Estimated by a model fitted to DFT

Compound & Symmetry & System & Theory & Remark & Result \\
\hline
rock-salt TiC & - & V_C-mediated La_C diffusion & surrogate DFT (r2SCAN) & - & migration barrier 4.85 eV \\
wurtzite AlN & P63mc, #186 & Na replacing Al next to Fe replacing Al & ML-predicted hybrid DFT (HSE06) & shallow levels aren't counted & transition level above valence band (+1/0) 0.51 eV \\
alpha-GaN & - & Sc replacing Ga next to Ag replacing Ga & surrogate hybrid DFT (HSE06) & shallow levels aren't counted & transition level above valence band (-1/-2) 1.59 eV \\
HfO2 & Pca21 & Al on Hf's site next to interstitial Be & ML-predicted hybrid DFT (HSE06) & - & binding energy (positive if they attract) (Al_Hf(-1) + Be_i(+2) → Al_Hf–Be_i(+1)) 1.31 eV \\
Si2N2O & Cmc21 & F on O's site next to Te on O's site & ML-estimated hybrid DFT (HSE06) & shallow levels aren't counted & transition level above valence band (+2/+1) 0.7 eV \\
4H-SiC & P63mc & Ga on Si's site next to interstitial Co & ML-hybrid DFT (HSE06) & - & binding energy (positive if they attract) (Ga_Si(-1) + Co_i(+1) → Ga_Si–Co_i(0)) 0.75 eV \\
zinc-blende AlAs & - & migration of the Sn interstitial, q = +1 & estimated DFT (r2SCAN) & - & migration barrier 1.22 eV \\
zinc-blende InP & F-43m, #216 & Si replacing In next to As replacing P & ML-predicted hybrid DFT (HSE06) & - & binding energy (positive if they attract) (between neutral defects) 0.04 eV \\
cubic Sc2O3 & - & Cr interstitial defect next to a vacancy on the Sc sublattice & ML-predicted hybrid DFT (HSE06) & shallow levels aren't counted & transition level above valence band (-1/-2) 4.09 eV \\
diamond-cubic Si & - & V_Si-mediated Cu_Si diffusion, q = -1 & estimated hybrid DFT (HSE06) & - & migration barrier 1.42 eV \\
tetragonal ZrO2 & - & migration of the Ni interstitial, q = +1 & ML-predicted DFT (r2SCAN) & - & migration barrier 1.13 eV \\
ZnO & P63mc & Co migration by the interstitial mechanism, wurtzite, charge +3 & ML-predicted DFT (r2SCAN) & - & migration barrier 1.31 eV \\
InGaZnO4 & P2/m, #10 & W replacing In next to As replacing Ga, an ordered alloy & ML-estimated hybrid DFT (HSE06) & - & binding energy (positive if they attract) (Fermi level at the valence band's top) -1.51 eV \\
hexagonal BN & - & vacancy on the N sublattice next to La replacing B & ML-estimated hybrid DFT (HSE06) & - & binding energy (positive if they attract) (La_B(0) + v_N(0) → La_B–v_N(0)) 4.32 eV \\
β-Si3N4 & - & O interstitial defect next to K replacing Si & surrogate hybrid DFT (HSE06) & shallow levels aren't counted & transition level above valence band (-1/-2) 2.51 eV \\
CaF2 & Fm-3m & S migration by the vacancy mechanism, fluorite-type, on F's site, paired with a vacancy of F, charge -2 & ML-predicted DFT (r2SCAN) & - & migration barrier 2.93 eV \\
zinc-blende ZnS & F-43m, #216 & Sb replacing Zn next to Nb replacing Zn & ML-hybrid DFT (HSE06) & shallow levels aren't counted & transition level above valence band (+1/0) 2.07 eV \\
corundum (Al2O3) & - & Mg replacing Al next to Lu replacing Al & surrogate hybrid DFT (HSE06) & - & binding energy (positive if they attract) (between neutral defects) 0.38 eV \\
HfSiO4 & I41/amd, #141 & Ni interstitial defect next to Cl replacing O & estimated hybrid DFT (HSE06) & shallow levels aren't counted & transition level above valence band (+3/+2) 2.1 eV \\
α-quartz SiO2 & P3221 & Zr on Si's site next to interstitial Fe & ML-estimated hybrid DFT (HSE06) & - & binding energy (positive if they attract) (Zr_Si(0) + Fe_i(0) → Zr_Si–Fe_i(0)) 0.5 eV \\
BeO & P63mc & Br migration by the vacancy mechanism, wurtzite, on O's site, paired with a vacancy of O, charge +1 & ML-predicted hybrid DFT (HSE06) & - & migration barrier 5.29 eV \\
zinc-blende CdTe & - & migration of the W interstitial, q = +1 & estimated DFT (r2SCAN) & - & migration barrier 0.87 eV \\
α-SnO & P4/nmm & C on O's site next to N on O's site & ML-predicted hybrid DFT (HSE06) & - & binding energy (positive if they attract) (C_O(+4) + N_O(-1) → C_O–N_O(+3)) 2.19 eV \\
c-In2O3 & - & vacancy on the In sublattice next to C replacing O & surrogate hybrid DFT (HSE06) & - & binding energy (positive if they attract) (Fermi level at the host's own trapped hole's level) 3.1 eV \\